Predictions of a model fitted to DFT (not simulated directly)

When Dy2Zr2O7 [Fd-3m] is calculated with ML-r²SCAN and PBEsol+U, the electronic polarisability is 18.7 Å³ per formula unit.
We ran ML-r2SCAN on SrYAgS3 [Cmcm] and found that its electronic polarisability is 20.4 Å³ per formula unit.
We ran ML-r2SCAN on Ni4FeO5 [I4/m] and found that its electronic polarisability is 13.6 Å³ per formula unit.
We ran ML-HSE06 on Ag6UO6 [R-3m] and found that its electronic polarisability is 30.6 Å³ per formula unit.
We ran ML-r2SCAN on Y4Ge2MoO13 [R-3m] and found that its electronic polarisability is 32.4 Å³ per formula unit.
We ran ML-HSE06 on Ni2CaO4 [I41/amd] and found that its electronic polarisability is 11.0 Å³ per formula unit.
When Cs2InGaTe4 [Cc] is calculated with ML-HSE06, the electronic polarisability is 46.0 Å³ per formula unit.
When Ne [Fm-3m] is calculated with ML-HSE06, the electronic polarisability is 3.07 Å³ per formula unit.
When La2FeAsO7 [Imma] is calculated with ML-r²SCAN+U and HSE06, the electronic polarisability is 17.6 Å³ per formula unit.
We ran ML-HSE06 on Cd2CO3 [P21/m] and found that its electronic polarisability is 10.0 Å³ per formula unit.
We ran ML-r²SCAN+U and HSE06 on WMg2Co3O8 [R3m] and found that its electronic polarisability is 19.3 Å³ per formula unit.
When LiBiF4 [P21/c] is calculated with ML-HSE06, the electronic polarisability is 6.58 Å³ per formula unit.
We ran ML-r2SCAN on DyMoO4F [C2/m] and found that its electronic polarisability is 10.9 Å³ per formula unit.
When SrGa2(V2O7)2 [P-1] is calculated with ML-r²SCAN+U and HSE06, the electronic polarisability is 31.8 Å³ per formula unit.
When Ba3Ac3Ge4Se6S12 [P-1] is calculated with ML-HSE06, the electronic polarisability is 84 Å³ per formula unit.
When Ba2FeAl3O8 [P21] is calculated with ML-HSE06, the electronic polarisability is 20.3 Å³ per formula unit.
When MnV3AsS4F7 [C2/c] is calculated with ML-r²SCAN+U and HSE06, the electronic polarisability is 33.9 Å³ per formula unit.
We ran ML-r²SCAN and r²SCAN+rVV10 on AgAl3As2Se2 [P-4m2] and found that its electronic polarisability is 29.9 Å³ per formula unit.
We ran ML-r2SCAN on ZnSr4Au2O8 [I4/mmm] and found that its electronic polarisability is 28.4 Å³ per formula unit.
When Sr2Ge(SeO3)3 [P-1] is calculated with ML-r²SCAN+U and HSE06, the electronic polarisability is 23.3 Å³ per formula unit.
We ran ML-r2SCAN on BaSr2Zn6B3N9 [P3m1] and found that its electronic polarisability is 35.1 Å³ per formula unit.
When LiCuS2 [Pnnm] is calculated with ML-r2SCAN, the electronic polarisability is 11.9 Å³ per formula unit.
When MgSiF6 [R-3] is calculated with ML-r2SCAN, the electronic polarisability is 4.94 Å³ per formula unit.
When KBe5Al4B11O28 [P2] is calculated with ML-r2SCAN, the electronic polarisability is 35.2 Å³ per formula unit.